formula & space group & method & absolute infrared intensity of the most intense band [km/mol] \\
\hline
monoclinic O$_{8}$PdS$_{2}$ & C2/m, no. 12 & ML-r2SCAN+rVV10 and r2SCAN & 3484 \\